Machine-learning estimates for known or invented materials

Ti3CuRu4 [Pm-3m] by ML-r2SCAN meta-GGA → α$_V$/3 at 300 K 7.6 ×10⁻⁶ K⁻¹
Sc$_3$ThBi$_4$ [Cmmm] by ML-r2SCAN, quasi-harmonic to first order → r²SCAN orientation-averaged coefficient of linear thermal expansion at 300 K 11.1 ×10⁻⁶ K⁻¹
TaNiSi [Pnma] by ML-r2SCAN meta-GGA → α$_V$/3 at 300 K 7.2 ×10⁻⁶ K⁻¹
Sr$_2$Ga$_2$O$_5$ [Ima2] by ML-r2SCAN meta-GGA → α$_V$/3 at 300 K 10.7 ×10⁻⁶ K⁻¹
Eu4Ge3O12 [I-43d] by ML-r2SCAN meta-GGA → α$_V$/3 at 300 K 5.7 ×10⁻⁶ K⁻¹
fluorite calcium fluoride by ML-r2SCAN meta-GGA → α$_V$/3 at 300 K 18.4 ×10⁻⁶ K⁻¹
V$_3$S [Pm$\bar{3}$n] by ML-r2SCAN meta-GGA → α$_V$/3 at 300 K 7.9 ×10⁻⁶ K⁻¹
Ge$_2$IrPb$_3$Se$_4$O$_{21}$ [P2/c] by ML-r2SCAN, quasi-harmonic to first order → r²SCAN orientation-averaged coefficient of linear thermal expansion at 300 K 10.6 ×10⁻⁶ K⁻¹
Ti$_2$Ta$_6$W [P$\bar{3}$m1] by ML-r2SCAN, quasi-harmonic to first order → r²SCAN orientation-averaged coefficient of linear thermal expansion at 300 K 6.6 ×10⁻⁶ K⁻¹
Nb2O5 [Pmmn] by ML-r2SCAN+rVV10, quasi-harmonic to first order → r²SCAN orientation-averaged coefficient of linear thermal expansion at 300 K 3.8 ×10⁻⁶ K⁻¹
La$_3$ZnGa$_3$Ge$_2$ [P$\bar{6}$2m] by ML-r2SCAN, quasi-harmonic to first order → r²SCAN orientation-averaged coefficient of linear thermal expansion at 300 K 16.0 ×10⁻⁶ K⁻¹
CCo$_7$ [P$\bar{4}$3m] by ML-r2SCAN meta-GGA → α$_V$/3 at 300 K 11.0 ×10⁻⁶ K⁻¹
Ba3Cr2MoO9 [P63/mmc] by ML-r2SCAN, quasi-harmonic to first order → r²SCAN orientation-averaged coefficient of linear thermal expansion at 300 K 9.8 ×10⁻⁶ K⁻¹
OsTi$_4$C$_5$ [R$\bar{3}$m] by ML-r2SCAN, quasi-harmonic to first order → r²SCAN orientation-averaged coefficient of linear thermal expansion at 300 K 6.3 ×10⁻⁶ K⁻¹
Ag$_3$AlP$_2$ [Cmce] by ML-r2SCAN meta-GGA → α$_V$/3 at 300 K 14.9 ×10⁻⁶ K⁻¹
C$_{16}$H$_{12}$ClNO$_2$S [Cc] by ML-r2SCAN+rVV10, quasi-harmonic to first order → r²SCAN orientation-averaged coefficient of linear thermal expansion at 300 K 21.2 ×10⁻⁶ K⁻¹